CuZn(110) on CaWO4(112) (scheelite structure) / ML-r2SCAN+rVV10 (remark: this method failed a lab check) / work of separation W_sep: 0.54 J m-2
Rh(111)/anti-CdI2-structured Nb2C(0001) / ML-r2SCAN+rVV10 (remark: this method failed a lab check) / work of separation W_sep: 6.06 J m-2
Na(110)/litharge-structured PbO(001) / ML-r2SCAN+rVV10 (remark: this method failed a lab check) / work of separation W_sep: 0.23 J m-2
Y(0001)/γ-LiAlO2-structured LiAlO2(100) / ML-r2SCAN+rVV10 (remark: this method failed a lab check) / work of separation W_sep: 1.03 J m-2
Ru(0001)/Sn-terminated 211 MAX-structured Ti2SnC(0001) / ML-r2SCAN+rVV10 (remark: this method failed a lab check) / work of separation W_sep: 3.60 J m-2
Ru(0001)/B-terminated aluminium diboride-structured NbB2(0001) / ML-r2SCAN+rVV10 (remark: this method failed a lab check) / work of separation W_sep: 4.94 J m-2
Ta(110)/B-type pentoxide-structured Ta2O5(110) / ML-r2SCAN+rVV10 (remark: this method failed a lab check) / work of separation W_sep: 2.05 J m-2
CuAu(101)/MoSi-terminated W5Si3-structured Mo5Si3(110) / ML-r2SCAN+rVV10 (remark: this method failed a lab check) / work of separation W_sep: 3.20 J m-2
Ni(111)/Mo-terminated CuAl2-structured Mo2B(001) / ML-r2SCAN+rVV10 (remark: this method failed a lab check) / work of separation W_sep: 5.18 J m-2
Ba(110)/Ti-terminated orthorhombic perovskite-structured CaTiO3(010) / ML-r2SCAN+rVV10 (remark: this method failed a lab check) / work of separation W_sep: 1.79 J m-2
Re(0001)/fluorite-structured CeO2(111) / ML-r2SCAN+rVV10 (remark: this method failed a lab check) / work of separation W_sep: 2.03 J m-2
V(110)/orthorhombic perovskite-structured SrHfO3(001) / ML-r2SCAN+rVV10 (remark: this method failed a lab check) / work of separation W_sep: 2.39 J m-2
Ni(001)/MoSi-terminated A15-structured Mo3Si(001) / ML-r2SCAN+rVV10 (remark: this method failed a lab check) / work of separation W_sep: 4.53 J m-2
Sb(0001)/fluorite-structured CeO2(110) / ML-r2SCAN+rVV10 (remark: this method failed a lab check) / work of separation W_sep: 0.42 J m-2
Pt(001)/ζ-Fe2N-structured Mo2C(111) / ML-r2SCAN+rVV10 (remark: this method failed a lab check) / work of separation W_sep: 4.45 J m-2
Pb(111)/TaN-terminated ε-Fe2N-structured Ta2N(−12−11) / ML-r2SCAN+rVV10 (remark: this method failed a lab check) / work of separation W_sep: 1.93 J m-2
Al(111) on InTaO4(010) (wolframite structure) / ML-r2SCAN+rVV10 (remark: this method failed a lab check) / work of separation W_sep: 1.60 J m-2
Os(0001) on TaSi2(11−21) (C40 structure) / ML-r2SCAN+rVV10 (remark: this method failed a lab check) / work of separation W_sep: 4.90 J m-2
Cr(110)/Ti-terminated 312 MAX-structured Ti3SiC2(0001) / ML-r2SCAN+rVV10 (remark: this method failed a lab check) / work of separation W_sep: 4.45 J m-2
Ni(001)/rock salt-structured TiC(001) / ML-r2SCAN+rVV10 (remark: this method failed a lab check) / work of separation W_sep: 3.61 J m-2
Ga(010) on NiGe(111) (MnP structure) / ML-r2SCAN+rVV10 (remark: this method failed a lab check) / work of separation W_sep: 2.08 J m-2
Ni(001)/rock salt-structured HfC(001) / ML-r2SCAN+rVV10 (remark: this method failed a lab check) / work of separation W_sep: 3.36 J m-2
Au(001)/calcium hexaboride-structured YB6(111) / ML-r2SCAN+rVV10 (remark: this method failed a lab check) / work of separation W_sep: 1.89 J m-2
Ca(111) on Nb2C(0001) (anti-CdI2 structure) / ML-r2SCAN+rVV10 (remark: this method failed a lab check) / work of separation W_sep: 2.23 J m-2